Surrogate-model predictions

Re_Hf-F_O in ferroelectric orthorhombic HfO2 was studied in ML-HSE06, where its complex binding energy (positive = bound) for F_O⁻¹ + Re_Hf⁻³ → (F_O–Re_Hf)⁻⁴ equals 1.09 eV.